Formula & Symmetry & System & Theory & Remark & Result \\
\hline
Hf$_3$Si/amorphous SiO$_2$ stack & - & - & ML-r²SCAN & a learned potential made the glass & rigid work of separation 2.49 J m⁻² \\
orthorhombic IrAl$_2$ & Pnma & (201) face & ML-r²SCAN & - & workfunction 4.36 eV \\